{"compound": "Zn2RhBa", "space_group": "Cmcm", "method": "ML-r2SCAN meta-GGA", "R(650 nm) [%]": 58}
{"compound": "Ni3Nb3O (100)", "space_group": "Fd-3m", "method": "ML-r2SCAN meta-GGA", "mean of the two principal surface stresses (tension positive) [N/m]": 1.7}
{"compound": "Y7Si16Ni4Ir4", "space_group": "R-3m", "method": "ML-r2SCAN meta-GGA", "Im ε_inter at ħω = 1 eV": 27}
{"compound": "double perovskite TaInBa2O6", "system": "Ta-on-In antisite (Ta_{In}), growth conditions most conducive to defect formation", "method": "ML-r²SCAN with HSE06 band edges", "remark": "further charges may be stable", "formation energy (charge +1, Fermi level at VBM) [eV]": -2.2}
{"compound": "HfSnTl2S4", "space_group": "C2/c", "method": "ML-r²SCAN+rVV10", "minimum lattice thermal conductivity [W/(m K)]": 0.46}
{"compound": "LuLaO3", "space_group": "R-3", "system": "absolute temperature 300 K", "method": "ML-r2SCAN meta-GGA", "median mean free path of heat-carrying phonons [nm]": 66}
{"compound": "Er4Ba3O9", "space_group": "R32", "method": "ML-r²SCAN shifted to the HSE06 gap", "ordinary-ray index of refraction at a wavelength of 589 nm": 2.0}
{"compound": "Ir3Ag7In4Zn2Dy6", "space_group": "R3", "method": "ML-r2SCAN meta-GGA", "elastic tensor component C11 [GPa]": 135}